Surrogate-model predictions

| Compound | Space group | Case | Method | Association energy (Ta_Zn••• + W_In•• ⇌ (Ta_Zn-W_In)•••••, > 0 is attractive) [eV] |
|---|---|---|---|---|
| InGaZnO₄ | P2/m, no. 10 | zinc-site tantalum adjacent to indium-site tungsten, alloy in an ordered configuration | ML-hybrid DFT (HSE06) | -1.49 |